Values estimated by a neural network for materials that may not exist:

According to ML-r2SCAN+rVV10, Pt3Sn(111) on ZrSiO4(100) (zircon structure) (remark: this method failed a lab check) has a work of separation of 0.82 J/m².
According to ML-r2SCAN+rVV10, Fm3̄m LiCl(100)/P4₂/mnm SnO₂(110) (remark: this method failed a lab check) has a work of separation of 0.57 J/m².